The following values are all machine-learning estimates of the named functional's results, rather than calculations or measurements. Some random noise has been added.

For the binding energy (separated minus paired, all defects neutral) of a single Co interstitial and B at a site normally held by Si on neighbouring sites in SiGe, ML-HSE06 yields 1.62 eV.
We consider Sr(111) on ζ-Fe2N-type V2C(111) with S at 2.2 atoms per nm² trapped beneath the film (remark: this method has passed no lab check, and failed one on pairs that react), for which the ML-r2SCAN+rVV10 relaxed separation work is 1.9 J/m².
The ML-HSE06 prediction for the neutral binding energy (referenced to the two isolated neutral defects, positive if pairing is favoured) of the nearest-neighbour configuration of the Ta_W substitutional defect and the N-on-S substitution in monolayer WS2 is 1.5 eV.
At the ML-r2SCAN level, the minimum segregation energy (interface minus semiconductor interior, at the most favourable site) for Li at an interstitial site located at the SiGe(001)/Ti2In5 boundary (remark: an idealized interface) is about -1.22 eV.
Based on ML-r2SCAN, the segregation energy (dopant energy at the best interface site minus that inside the semiconductor) for the PdSi/Ge(001) interface with a single Al interstitial (remark: an idealized interface) is estimated at -3.1 eV.
In the ML-HSE06 description of a vacancy decorated with three Be on adjacent substitutional sites in germanium after capturing the Zr interstitial (remark: all defects neutral), the incremental interstitial binding energy is 2.35 eV.
With ML-HSE06, the binding energy for the first-neighbour pair formed by the Te_As substitutional defect and Al at a site normally held by Ga in zinc-blende GaAs (remark: all defects neutral) is 0.52 eV.
